We used a machine-learned model to estimate what the named method would give for every value below; these are not calculations or measurements. Some random noise has been added.

Evaluating the pairing energy (neutral pair from neutral constituents, positive = bound) for Se on O's site next to interstitial Mo in rhombohedral LaAlO3 (R-3c) with ML-hybrid DFT (HSE06) gives about 0.6 eV.
In ML-hybrid DFT (HSE06), the binding energy (neutral pair from neutral constituents, energy cost of separating the pair) associated with a Ru(Zn)-Niᵢ pair in wurtzite ZnO is 1.3 eV.
If ML-hybrid DFT (HSE06) is used for a manganese–lithium defect pair (Mn_Zn–Li_In) in InGaZnO4 (indium gallium zinc oxide) (P2/m, atomically ordered alloy), the resulting binding energy of the complex (neutral defects, positive if bound) is 3.7 eV.
Within ML-hybrid DFT (HSE06), the binding energy (positive if they attract) (between neutral defects) for the (Au_Sc + Bi_O) complex in cubic scandium oxide (Ia-3) comes to about 3.30 eV.
The table lists the ML-hybrid DFT (HSE06) binding energy (positive if they attract) (between neutral defects) for the Sb-Ti pair (Sb_O–Ti_i) in anatase titanium(IV) oxide (I41/amd) as 1.3 eV.
Next is the antimony–carbon complex (Sb<sub>O</sub>–C<sub>Zr</sub>) in baddeleyite (ZrO<sub>2</sub>), where ML-hybrid DFT (HSE06) puts the E<sub>bind</sub> for neutral defects (energy released on pairing) at 2.62 eV.
The entry for the nearest-neighbour pair of tantalum substituting for W and an extra chromium atom on the monolayer in 1L-WSe2 records the ML-hybrid DFT (HSE06) neutral-state binding energy as 2.17 eV.
In this work, the binding energy of the complex (> 0 is attractive) for neutral defects for Pd substituting for Al neighboring vanadium substituting for La in rhombohedral AlLaO3 at the ML-hybrid DFT (HSE06) level is 1.5 eV.
Our ML-hybrid DFT (HSE06) estimate of the E_bind for neutral pair from neutral constituents (isolated defects minus complex) for a nearest-neighbor S_O–Cᵢ pair in monoclinic hafnium(IV) oxide (P2₁/c) is about 0.0 eV.
Method: ML-hybrid DFT (HSE06); property: binding energy (positive if they attract) (between neutral defects); structure: interstitial Li next to interstitial Ta in wurtzite GaN (P63mc); value: 0.20 eV.
The short answer is that the ML-hybrid DFT (HSE06) pair binding energy (positive if bound) for neutral defects for the Co interstitial paired with the Hf interstitial in wurtzite beryllium oxide is 1.2 eV.
ML-hybrid DFT (HSE06) association energy for neutral defects (energy released on pairing) for a vacancy of La next to Sb on O's site in hexagonal La2O3 (P-3m1): 3.7 eV.
ML-hybrid DFT (HSE06) pair binding energy for the 1NN complex of an added chlorine atom on top of the layer with carbon substituting for Te in 1L-MoTe2 (remark: all defects neutral): about 1.70 eV.
With the ML-hybrid DFT (HSE06) functional, the association energy (positive = bound) for neutral defects for Na on Zn's site next to interstitial Hf in zinc-blende ZnS (F-43m) works out to about 3.9 eV.
The ML-hybrid DFT (HSE06) functional places the binding energy (neutral defects, isolated defects minus complex) for a pair made of a substitutional phosphorus impurity at the yttrium site and interstitial chlorine in cubic yttrium oxide (Ia-3, no. 206) at 4.6 eV.
What does ML-hybrid DFT (HSE06) give for the E_bind for neutral pair from neutral constituents (positive = bound) of a complex of Au at an interstitial site and Au at the Ga position (Auᵢ–Au_Ga) in monoclinic Ga₂O₃? 0.9 eV.
The E_bind for neutral pair from neutral constituents (positive = bound) for a vacancy of O next to Te on O's site in alpha-SnO (P4/nmm), according to ML-hybrid DFT (HSE06), is 1.18 eV.
We consider a vacancy of O next to Be on Al's site in α-Al2O3 (R-3c), for which the ML-hybrid DFT (HSE06) E_bind (neutral pair from neutral constituents, positive means attraction) is about 4.03 eV.
